ML estimates for possibly hypothetical materials:

compound & symmetry & functional & remark & result \\
\hline
ScHf$_3$C$_3$ (scandium hafnium carbide) & I4$_1$32 & ML-r²SCAN & - & bulk modulus 175 GPa \\
trigonal platinum diselenide (0001)/orthorhombic Y$_3$TaO$_7$(010) & - & ML-r²SCAN+rVV10 with HSE06 band edges & this method failed a lab check & electron barrier 2.90 eV \\
Pbam PbZrO3(001) on F-43m BP(110) & - & ML-r²SCAN+rVV10 with HSE06 band edges & - & valence offset (film less substrate) -1.75 eV \\
La2Cu2ZnO2Te2 & I4/mmm & ML-r²SCAN & - & static permittivity 26.4 \\